Surrogate-model predictions

1. tantalum triselenide (101̄)/indium nitride (0001)A stack: ML-r²SCAN+rVV10 (remark: this method failed a lab check: work of separation) work of separation 0.77 J m⁻²